| Compound | Space group | Method | Bulk modulus B [GPa] |
|---|---|---|---|
| Al$_{4}$PtLa | Pmmm, #47 | ML-r2SCAN meta-GGA | 96 |
| V$_{2}$Y$_{3}$AsO$_{12}$ | P1, #1 | ML-r2SCAN meta-GGA | 136 |